Approximate values from a learned model for materials that may not exist

formula, space group, case, functional, remark, result
Y4ScGeS4, I4/m, -, ML-DFT (r2SCAN), -, hydrostatic bulk modulus 89 GPa
AgRhY₂C, No. 123, -, ML-DFT (r2SCAN), "probably metallic, and in good metals electrons carry most of the heat", glass limit of κ_lat 0.86 W/m·K
orthorhombic GeSe(100) on top of hexagonal GaS(0001), -, -, ML-r2SCAN+rVV10, -, interfacial dipole 0.07 eV
Rh₃Mg₂Sb, No. 166, -, ML-DFT (r2SCAN), -, reflectance at a wavelength of 550 nm 60.8 %
Sc₇Cl₁₂, No. 146, "(112̄0) surface plane, from the bulk band edges", ML-DFT (r2SCAN), -, conduction band minimum below the vacuum level 3.53 eV
CaSiZrO₆, No. 163, -, ML-DFT (r2SCAN), -, in-plane (ab) hole effective mass 4.7 mₑ
Y₄Mg₄Ag₂As₃Au₃, No. 160, -, ML-DFT (r2SCAN), -, ε_2 at 0.75 eV excluding the intraband (Drude) term 23.9
AgTi₈K₃As₁₂O₄₈, No. 2, -, ML-DFT (r2SCAN), -, band center of the strongest IR absorption 741 cm^-1
ordered Hg₀.₂₅Cd₀.₇₅Te, No. 115, "Tm incorporated on the Cd sublattice, in the growth that favours it most", ML-r2SCAN+rVV10 with HSE06 band edges, further charges may be stable, formation energy in the 0 charge state with the Fermi level at the valence band maximum 1.51 eV
Ni₉TaPr₂, No. 123, -, ML-DFT (r2SCAN), -, electronic DOS at the Fermi energy 0.261 per eV per atom
RbAg2PuCl6, R-3, -, ML-r2SCAN+rVV10, -, VB1–VB2 splitting in the spin channel of the VBM 0.024 eV
Zr₂SnBa₃O₉, No. 164, -, ML-hybrid DFT (HSE06), -, sub-bandgap reflectance 0.114